Predictions of a model fitted to DFT for possibly hypothetical materials (not calculations).

Crystal	Symmetry	Method	Result
Nb6 Rh1 Ta5	#71	ML-r2SCAN meta-GGA	ωp 5.79 eV
Ca2Sr3Sc7	P-62m	ML-r2SCAN meta-GGA	ωp 1.50 eV
Ag1 Cd1 In1 Po3	#20	ML-r2SCAN, from the Fermi surface	⟨ħω_p⟩ 0.53 eV
Ba2ScZnPt4S2	Cm	ML-r2SCAN meta-GGA	ωp 2.75 eV
Sc2LaNiCu2In3	Amm2	ML-r2SCAN meta-GGA	ωp 3.20 eV
In1 Sc2 Ti2 W1	#21	ML-r2SCAN meta-GGA	ωp 2.38 eV
Ba2Au6ZnAl	R-3m	ML-r2SCAN meta-GGA	ωp 4.04 eV
Au2 Ba1 Cu1 In1	#164	ML-r2SCAN meta-GGA	ωp 4.85 eV
Ag1 Cr1 Rh4 Sc2	#123	ML-r2SCAN meta-GGA	ωp 3.09 eV
Ga2 In1 Ir2	#65	ML-r2SCAN meta-GGA	ωp 5.77 eV
Mg3Sc4V2Ga3Ag4	P4/mmm	ML-r2SCAN meta-GGA	ωp 2.62 eV
Au1 Ga4 Ti1	#59	ML-r2SCAN meta-GGA	ωp 3.93 eV
V6SiC4	P63/mmc	ML-r2SCAN meta-GGA	unscreened plasma frequency ωp from the r²SCAN functional 3.02 eV
Zr8Ti6Ga4Fe5Rh	Pmm2	ML-r2SCAN meta-GGA	ωp 2.03 eV
Au1 Cd1 Ce1 Co6 Pb3	#107	ML-r2SCAN meta-GGA	ωp 2.57 eV
Fe4 Ni1 Pd2 Pt2	#12	ML-r2SCAN meta-GGA	ωp 5.33 eV
La2PdPt4Ni3	P-4m2	ML-r2SCAN meta-GGA	ωp 2.94 eV
Fe6 Ga1 Y12	#204	ML-r2SCAN meta-GGA	ωp 1.60 eV
As1 Fe2 P1	#11	ML-r2SCAN meta-GGA	ωp 1.48 eV
LiHfSn2Te4S	P63/mmc	ML-r2SCAN+rVV10	ωp 2.21 eV
Al2 B7 Be1 Ho2	#38	ML-r2SCAN meta-GGA	ωp 4.55 eV
Ag2 Pd9 V1	#35	ML-r2SCAN meta-GGA	ωp 3.43 eV
C1 Ga9 N6 P3 Ti3	#160	ML-r2SCAN, from the Fermi surface	⟨ħω_p⟩ 2.22 eV
Ba2Mg6Ir3Ru4	C2	ML-r2SCAN meta-GGA	ωp 2.51 eV
Cu2 Mg5 V1	#139	ML-r2SCAN meta-GGA	ωp 3.74 eV
B1 N1 Pa1	#63	ML-r2SCAN, from the Fermi surface	⟨ħω_p⟩ 3.62 eV
MgAg5In2	I4/mmm	ML-r2SCAN meta-GGA	ωp 7.65 eV
Al1 Cu1 Ge2 Ni1	#119	ML-r2SCAN meta-GGA	ωp 5.78 eV
Au3 Sc6 Sn2	#75	ML-r2SCAN meta-GGA	ωp 1.83 eV
In2 La1 Se4	#166	ML-r2SCAN+rVV10	ωp 2.49 eV
Mg3 Ni1 Pt5 Sc6	#85	ML-r2SCAN meta-GGA	ωp 3.17 eV
Ir1 Nb1 Ti1 W1	#25	ML-r2SCAN meta-GGA	ωp 3.65 eV